Machine-learning estimates, not calculations

## P-43m Cu3VSe4(110) on Pa-3 PtP2(100)
ML-r2SCAN+rVV10 results
work of separation (WoS): 0.95 J m-2

## film of B2 NdZn(111) on hexagonal LaZn5(0001)
ML-r2SCAN+rVV10 results
work of separation (WoS): 2.78 J m-2

## film of 3C-Ag(110) on trigonal MgAl2C2(0001)
ML-r2SCAN+rVV10 results
remark: this method failed a lab check: work of separation
work of separation (WoS): 1.58 J m-2

## film of orthorhombic Sr2SnS4(100) on tetragonal CuGaS2(110)
ML-r2SCAN+rVV10 results
work of separation (WoS): 0.72 J m-2